Machine-learning estimates, not calculations

Task: estimate the estimated r2SCAN+rVV10 result for the Pm-3m TiIr3(100)/P-4m2 Ga2AsP(100) [zincblende (110)] interface (remark: this method failed a lab check: work of separation).
Answer: work of separation (WoS) 3.31 J m-2

Q: What does estimated r2SCAN+rVV10 give for the P6_3/mmc tantalum disulfide (0001)/Pm-3m CuAu3(100) interface?
A: The work of separation (WoS) is 1.5 J m-2.

Q: What does estimated r2SCAN+rVV10 give for the F-43m lithium zinc nitride (110)/P2/c zinc tungstate (010) interface?
A: The work of separation (WoS) is 1.09 J m-2.

Task: estimate the estimated r2SCAN+rVV10 result for the Pm-3m lanthanum tristannide (100)/P-62m palladium silicide (10-10) interface.
Answer: work of separation (WoS) 2.56 J m-2

Task: estimate the estimated r2SCAN+rVV10 result for the Fm-3m copper(100)/Pm-3m SmRh(111) interface.
Answer: work of separation (WoS) 3.11 J m-2

Q: What does estimated r2SCAN+rVV10 give for the Immm V3B4(110)/R-3m LiRhO2(10-14) interface (remark: this method failed a lab check: work of separation)?
A: The work of separation (WoS) is 3.72 J m-2.

Q: What does estimated r2SCAN+rVV10 give for thallium(0001) in contact with wurtzite-type zinc oxide (11−20) (remark: this method failed a lab check: a work of adhesion's change between two substrates)?
A: The interfacial cleavage energy is 0.7 J m-2.

Task: estimate the estimated r2SCAN+rVV10 result for the Pnma dinickel germanide (101)/I4_1/amd thorium tetrachloride (100) interface (remark: this method failed a lab check: work of separation).
Answer: work of separation (WoS) 0.35 J m-2

Q: What does estimated r2SCAN+rVV10 give for P42/mnm Ti2N(110) on Fm-3m MgO(100) (remark: this method failed a lab check: work of separation)?
A: The work of separation (WoS) is 1.7 J m-2.

Q: What does estimated r2SCAN+rVV10 give for F-43m AlP(110) on Pnma CsPbBr3(010)?
A: The work of separation (WoS) is 0.74 J m-2.

Q: What does estimated r2SCAN+rVV10 give for the Pm-3m PrHg(100)/R-3m Ca2AsI(10-11) interface (remark: this method failed a lab check: work of separation)?
A: The work of separation (WoS) is 1.13 J m-2.

Task: estimate the estimated r2SCAN+rVV10 result for the Pbcn rhodium(III) oxide (100)/Fm-3m cadmium oxide (100) interface.
Answer: work of separation (WoS) 1.68 J m-2

Task: estimate the estimated r2SCAN+rVV10 result for chromium(110) in contact with orthorhombic perovskite-type calcium titanate (001) (remark: this method failed a lab check: a work of adhesion's change between two substrates).
Answer: interfacial cleavage energy 1.96 J m-2

Task: estimate the estimated r2SCAN+rVV10 result for the P-3m1 Zr5Te6(10-11)/I-42d zinc tin arsenide (110) interface (remark: this method failed a lab check: work of separation).
Answer: work of separation (WoS) 0.84 J m-2

Task: estimate the estimated r2SCAN+rVV10 result for P6/mmm YSi2(10-10) on I4/mcm Cr5B3(001).
Answer: work of separation (WoS) 4.29 J m-2

Task: estimate the estimated r2SCAN+rVV10 result for titanium(0001) in contact with fluorite-type ceria(111) (remark: this method failed a lab check: a work of adhesion's change between two substrates).
Answer: interfacial cleavage energy 3.89 J m-2

Q: What does estimated r2SCAN+rVV10 give for the R-3c Zr3O(10-11)/P6/mmm LaGa2(10-11) interface?
A: The work of separation (WoS) is 2.17 J m-2.

Q: What does estimated r2SCAN+rVV10 give for the P6_3/mmc niobium diselenide (0001)/Pa-3 copper disulfide (100) interface?
A: The work of separation (WoS) is 0.33 J m-2.

Task: estimate the estimated r2SCAN+rVV10 result for Fm-3m Ag(110) on P-4m2 AlInAs2(112) [zincblende (110)] (remark: this method failed a lab check: work of separation).
Answer: work of separation (WoS) 1.2 J m-2

Q: What does estimated r2SCAN+rVV10 give for F-43m BeTe(110) on Pnma NdScO3(001)?
A: The work of separation (WoS) is 1.74 J m-2.

Q: What does estimated r2SCAN+rVV10 give for the P6_3mc molybdenum mononitride (10-10)/Pa-3 platinum diphosphide (100) interface (remark: this method failed a lab check: work of separation)?
A: The work of separation (WoS) is 2.84 J m-2.

Q: What does estimated r2SCAN+rVV10 give for the P6/mmm CoSn(20-21)/Fm-3m iridium(111) interface?
A: The work of separation (WoS) is 4.01 J m-2.

Q: What does estimated r2SCAN+rVV10 give for the P4/nmm zirconium silicon sulfide (001)/Pca2_1 zirconia(110) interface (remark: this method failed a lab check: work of separation)?
A: The work of separation (WoS) is 0.51 J m-2.

Q: What does estimated r2SCAN+rVV10 give for P4/nmm ZrS(001) on Im-3m Cr(111)?
A: The work of separation (WoS) is 1.68 J m-2.